Estimated by a model fitted to DFT

surrogate HSE06 run on cubic BN, nearest-neighbour configuration of Ga substituting for B and C at an interstitial site (remark: shallow levels aren't counted) finished: transition level below conduction band (+2/+1) = 4.79 eV